Surrogate-model predictions

When S on Te's site next to interstitial Na in cubic CdTe is calculated with ML-HSE06, the binding energy (attraction positive) for S_Te(0) + Na_i(+1) → S_Te–Na_i(+1) is 0.04 eV.

When the S_N substitutional defect in the first coordination shell of a single Si atom replacing N in alpha-GaN is calculated with estimated HSE06, the binding energy of the +2 complex is -0.14 eV.

We ran ML-estimated HSE06 on one Sn atom in place of a host Al atom in the first coordination shell of one Ca atom in place of a host Al atom in wurtzite AlN and found that its binding energy of the pair in charge state -2 is -0.23 eV.

When a complex of interstitial Na and Cd substituting for Hf at nearest-neighbour separation in monoclinic HfO2 is calculated with ML-estimated HSE06, the E_B (neutral) is 5.14 eV.

We ran ML-estimated HSE06 on interstitial fluorine next to a H_i interstitial in Hf0.5Zr0.5O2 in hafnia's polar orthorhombic form, with Hf and Zr in alternate (001) planes and found that its pair binding energy (F_i(0) + H_i(+1) → F_i–H_i(+1)) is 0.18 eV.

When the Mn_Ti-K_i pair in anatase TiO2 [I41/amd] is calculated with estimated HSE06, the pair binding energy at total charge 0 is 0.23 eV.

We ran surrogate HSE06 on the Ag_Si substitutional defect and the F_i defect on neighbouring sites in 4H-SiC [P63mc] and found that its binding energy (positive if they attract) (Ag_Si(-1) + F_i(-1) → Ag_Si–F_i(-2)) is 0.64 eV.

When As at a site normally held by O next to substitutional Ta on the Sn site in rutile SnO2 [P42/mnm] is calculated with ML-estimated HSE06, the complex binding energy for total charge +4 is -0.73 eV.

We ran ML-HSE06 on Ca in place of one In atom next to a Cr interstitial in bixbyite In2O3 [Ia-3] and found that its energy released by the reaction Ca_In(-1) + Cr_i(+2) → Ca_In–Cr_i(+1) is 1.27 eV.

When Cd on Al's site next to interstitial Li in θ-Al2O3 is calculated with ML-predicted HSE06, the binding energy (positive if they attract) (Cd_Al(0) + Li_i(+1) → Cd_Al–Li_i(+1)) is 0.26 eV.

When Ti at a Zn site next to Y substituting for Zn in wurtzite ZnO is calculated with surrogate HSE06, the Fermi-level-dependent binding energy at mid-gap is -0.81 eV.

When Be on the Al sublattice next to Ga substituting for La in rhombohedral LaAlO3 is calculated with surrogate HSE06, the equilibrium binding energy at the valence band's top is 0.27 eV.

We ran ML-HSE06 on interstitial Mn next to interstitial O in diamond cubic Si and found that its binding energy, neutral complex from neutral partners is 0.65 eV.

We ran estimated HSE06 on the nearest-neighbour pair of Sc on the W sublattice and P on the Se sublattice in bulk 2H-WSe2 and found that its neutral-state association energy is 0.76 eV.

We ran surrogate HSE06 on Ga at a N site paired with a Si atom occupying a N site in h-BN [P63/mmc] and found that its binding energy (positive if they attract) (Ga_N(+1) + Si_N(+1) → Ga_N–Si_N(+2)) is 1.15 eV.

When the first-neighbour pair formed by the N monovacancy and an extra Cu atom between lattice sites in sinoite (Si2N2O) is calculated with surrogate HSE06, the stabilization energy of the pair in v_N(-1) + Cu_i(+1) → v_N–Cu_i(0) is 3.06 eV.

We ran ML-predicted HSE06 on Ag on the B sublattice as a nearest neighbour of Be on the B sublattice in zinc-blende BAs and found that its binding energy at E_F = the valence band's top is 0.63 eV.

When a complex of a Cu interstitial and an O atom at an interstitial site in germanium is calculated with ML-estimated HSE06, the neutral complex dissociation energy is 0.25 eV.

When a potassium interstitial beside nitrogen in place of one oxygen atom in hexagonal La2O3 is calculated with estimated HSE06, the reaction energy gain for N_O(+5) + K_i(+1) → N_O–K_i(+6) is -0.25 eV.

When the Ge_Ga-Cu_i pair in beta-Ga2O3 [C2/m] is calculated with estimated HSE06, the complex binding energy for total charge +2 is -0.31 eV.

We ran ML-HSE06 on N at an O site beside N at an O site in litharge-type SnO and found that its neutral binding energy is 0.56 eV.

We ran ML-estimated HSE06 on one Be atom in place of a host Si atom paired with Y substituting for Zr at nearest-neighbour distance in zircon, ZrSiO4 and found that its energy released by the reaction Be_Si(0) + Y_Zr(-1) → Be_Si–Y_Zr(-1) is 0.37 eV.

When a defect pair of the vanadium interstitial and Al substituting for In in zinc-blende InP [F4̄3m, #216] is calculated with ML-HSE06, the pair binding energy for Al_In⁰ + vanadiumᵢ²⁺ → (Al_In-vanadiumᵢ)²⁺ (> 0 is attractive) is 0.16 eV.

We ran ML-predicted HSE06 on the nearest-neighbour configuration of Be at a site normally held by Mo and substitutional Ag on the Mo site in bulk 2H-MoS2 and found that its energy lowering upon pairing, Ag_Mo(0) + Be_Mo(-1) → Ag_Mo–Be_Mo(-1) is 1.16 eV.

We ran ML-estimated HSE06 on Ag in place of one In atom paired with La substituting for Ga in InGaZnO4 [P2/m] (an ordered alloy) and found that its binding energy (attraction positive) for Ag_In(-2) + La_Ga(0) → Ag_In–La_Ga(-2) is 0.19 eV.

We ran estimated HSE06 on the As_Si substitutional defect adjacent to the Li interstitial in quartz (SiO2) [P3221] and found that its defect-pair binding energy for As_Si(0) + Li_i(+1) → As_Si–Li_i(+1) is 0.31 eV.

When As on Zn's site next to a vacancy of Zn in zinc-blende ZnSe [F-43m] is calculated with ML-estimated HSE06, the binding energy when E_F lies at the valence band's top is 0.34 eV.

When Cu at an interstitial site with a single Ge atom replacing Ga as its nearest neighbour in ZB GaAs is calculated with ML-predicted HSE06, the charge-conserving binding energy for Ge_Ga(+1) + Cu_i(+1) → Ge_Ga–Cu_i(+2) is -0.27 eV.

We ran surrogate HSE06 on Ru substituting for Si adjacent to interstitial Ni in zinc-blende SiGe [F-43m] (an ordered alloy) and found that its complex binding energy with E_F at the valence band's top is 0.05 eV.

We ran ML-estimated HSE06 on F on the O sublattice next to the O interstitial in monoclinic ZrO2 [P21/c] and found that its binding energy when E_F lies at the conduction band's bottom is 0.98 eV.

We ran ML-HSE06 on the 1NN complex of a single Te atom replacing As with one Sb atom in place of a host Al atom in zinc-blende AlAs and found that its pair binding energy (Sb_Al(+2) + Te_As(+1) → Sb_Al–Te_As(+3)) is -1.01 eV.

We ran ML-HSE06 on the Hf_Ce-Sc_Ce pair in cubic CeO2 and found that its binding energy (positive if they attract) (Hf_Ce(0) + Sc_Ce(+1) → Hf_Ce–Sc_Ce(+1)) is 0.49 eV.